Surrogate-model predictions

- film of YPO4(110) on ScAl3N4(010) [wurtzite (11-20)]: surrogate r²SCAN+rVV10 work of separation per unit area 0.98 J/m²
- P63/mmc Hf3Al3C5(0001) on Pnma NiGe(001): surrogate r²SCAN+rVV10 work of separation per unit area 2.63 J/m²